Rough figures, taken from calculations and perturbed at random.

If approximate DFT-HSE06 is used for Zn on Ga's site next to interstitial Li in zinc-blende GaAs (F-43m), the resulting pair binding energy (energy released on pairing) for neutral defects is about 2.0 eV.
Approximate DFT-HSE06 | the B_Si–P_Si center in alpha-quartz silica (P3221) | pair binding energy (energy released on pairing) for neutral defects | 5.46 eV
The approximate DFT-HSE06 functional places the transition level (2+/0) below E_c for the F_O–H_i center in ferroelectric orthorhombic hafnium oxide at 2.69 eV.
For crystalline OsPt in contact with a-Al2O3, with 2 O/nm² at the interface (remark: a learned potential made the glass), the approximate DFT-r2SCAN unrelaxed work of adhesion is 1.24 J/m^2.
With exchange and correlation described by approximate DFT-r2SCAN, the per-defect segregation energy for the Ru(10-12) GB with O_Ru at the expanded site is -0.62 eV.
Applied to Fe substituting for Al, Ga or In at the In0.5Al0.5As/In0.5Ga0.5As(001) interface (2D concentration of 1.44×10¹⁴ atoms per cm²), approximate DFT-HSE06 gives the energy difference ΔE when replacing Ga in the fourth In0.5Ga0.5As atomic layer, measured from the main interface site as about 0.0 eV.
The conduction band step from In2Si2O7 to YPtSb for C2/m In2Si2O7(010) with a F-43m YPtSb(110) overlayer, according to approximate r²SCAN+rVV10 with HSE06 band edges, is about 0.15 eV.
The table lists the approximate DFT-HSE06 metastable donor level (+/0) below E_c for the Ge_Zr–V_O center in baddeleyite (zirconia) as 2.1 eV.
The approximate HSE06+SOC valence band step from Hg0.0625Cd0.625Mg0.3125Se to MgS0.1875Se0.5625Te0.25 for MgS0.1875Se0.5625Te0.25/Hg0.0625Cd0.625Mg0.3125Se on ZnTe(001) is -0.15 eV.
Entry for a LaOBr/BiOBr van der Waals heterostructure (remark: this method failed a lab check: barrier for holes): approximate r²SCAN+rVV10 with HSE06 band edges valence band step from LaOBr to BiOBr = 0.54 eV.
What does approximate DFT-HSE06 give for the pair binding energy (energy released on pairing) for neutral defects of the Sn_Si–F_i center in alpha-quartz silica (P3221) (remark: Sn_Si–F_i can rearrange into a lower defect; F_i can rearrange into a lower defect)? 0.09 eV.
With exchange and correlation described by approximate DFT-HSE06, the donor level (+/0) above E_v for the Mg_Si–Na_i center in quartz (silica) (P3221) (remark: the host may rearrange around Mg_Si–Na_i(+1)) is 1.53 eV.
